Estimated by a model fitted to DFT

We ran ML-predicted r²SCAN+rVV10 on ZrGe<sub>2</sub> (010) (Cmcm) grown on Nb<sub>5</sub>Te<sub>4</sub> (110) (I4/m) and found that its W<sub>sep</sub> is 1.5 J m⁻².

When K<sub>2</sub>S (110) (Fm-3m) grown on Cr<sub>2</sub>O<sub>3</sub> (01-12) (R-3c) is calculated with ML-predicted r²SCAN+rVV10, the W<sub>sep</sub> is 0.9 J m⁻².

When SnO (001) (P4/nmm) grown on LiF (100) (Fm-3m) is calculated with ML-predicted r²SCAN+rVV10, the W<sub>sep</sub> is 0.2 J m⁻².

We ran ML-predicted r²SCAN+rVV10 on Hf<sub>5</sub>Te<sub>4</sub> (100) (I4/m) grown on RuAl (111) (Pm-3m) and found that its W<sub>sep</sub> is 3.5 J m⁻².

When AgAlTe<sub>2</sub> (101) (I-42d) grown on CdF<sub>2</sub> (110) (Fm-3m) is calculated with ML-predicted r²SCAN+rVV10, the W<sub>sep</sub> is 0.8 J m⁻².

When V-ended VB<sub>2</sub> (0001) (aluminium diboride type) with a Ti (0001) overlayer is calculated with ML-predicted r²SCAN+rVV10 (remark: this method has passed no lab check, and failed one on pairs that react), the W<sub>sep</sub> is 5 J m⁻².

We ran ML-predicted r²SCAN+rVV10 on Ca<sub>3</sub>GeO (110) (Imma) grown on CrI<sub>3</sub> (0001) (R-3) and found that its W<sub>sep</sub> is 0.7 J m⁻².

We ran ML-predicted r²SCAN+rVV10 on RuSi (110) (caesium chloride type) with a CuAu (101) overlayer (remark: this method has passed no lab check, and failed one on pairs that react) and found that its W<sub>sep</sub> is 2.5 J m⁻².